Machine-learning estimates, not calculations

α-GaN, substitutional As on the N site next to substitutional K on the Ga site; ML-predicted hybrid DFT (HSE06) (remark: shallow levels aren't counted); transition level below conduction band (+3/+2) 3.17 eV
molybdenite (MoS<sub>2</sub>) [P6<sub>3</sub>/mmc], substitutional Se on the S site next to substitutional Y on the Mo site; ML-hybrid DFT (HSE06) (remark: shallow levels aren't counted); transition level below conduction band (-1/-2) 0.75 eV